{"compound": "tetragonal BaTe3(100)/monoclinic As2Te3(001) heterointerface, lattice match 2", "method": "ML-r2SCAN+rVV10 with HSE06 band edges", "valence band offset Ev(BaTe3) − Ev(As2Te3) [eV]": -0.69}